Surrogate-model predictions

crystal  functional  ideal work of separation (W_sep) [J/m^2]
orthorhombic Bi₂GeO₅ (110)/antiperovskite K₃OI (100) junction  estimated r2SCAN+rVV10  1.6